{"formula": "Ga₃ZrMgYN₆", "sg": "Pm, No. 6", "case": "evaluated at temperature T = 300 K", "xc": "ML-r²SCAN", "lattice contribution to thermal conductivity in the isotopically pure limit [W/mK]": 20.7}
{"formula": "cubic HfPdSn(110) on a cubic LiF(100) substrate", "xc": "ML-r2SCAN+rVV10", "remark": "this method failed a lab check", "work of separation [J/m^2]": 0.48}
{"formula": "(1 1 4) Pt₁₀YLa surface", "sg": "Pmmm, No. 47", "xc": "an ML model of the study of adsorption in HSE06+D4 (starting from r2SCAN's structures)", "H* adsorption energy ΔE_ads (hybrid DFT, HSE06+D4) [eV]": -1.01}
{"formula": "Rh₂MgCaO₅", "sg": "Pnnm, No. 58", "xc": "ML-r²SCAN", "remark": "without LO-TO splitting", "top zone-centre optical mode [cm⁻¹]": 660}